# Estimates from a network trained on simulations

La₇Ta₃Mo₄O₃₀ in No. 2 was studied in ML-DFT-HSE06, where its estimated band gap equals 4.4 eV. Within ML-HSE06+D3, KErZnO3 in Cmcm (remark: 4f levels left out) is found to have an estimated band gap of 4.5 eV. Ti₄Fe₃Ag in No. 229 was studied in ML-DFT-HSE06, where its estimated band gap equals 0.0 eV. Within ML-DFT-HSE06, ScGaTeO6 in P1 is found to have an estimated band gap of 4.5 eV. Within ML-DFT-HSE06, Sr₉Co₂Mn₅O₂₁ in No. 15 is found to have an estimated band gap of 3.4 eV. Within ML-GW (G0W0 from HSE06), Cu₃PSeS₃ in No. 8 is found to have an estimated band gap of 1.6 eV. Hf₄O in No. 10 was studied in ML-DFT-HSE06, where its estimated band gap equals 0.0 eV. Rb₄LiSc₂CuP₄ in No. 111 was studied in ML-DFT-HSE06, where its estimated band gap equals 2.0 eV. KCeCl5 in C2/c was studied in ML-DFT-HSE06, where its estimated band gap equals 2.9 eV. Within ML-DFT-HSE06, GeTcO₄ in No. 109 is found to have an estimated band gap of 2.3 eV. CdGa₂Te₃Se in No. 1 was studied in ML-DFT-HSE06, where its estimated band gap equals 1.9 eV. Within ML-DFT-HSE06, Sr₂SnOF₆ in No. 9 is found to have an estimated band gap of 5.8 eV.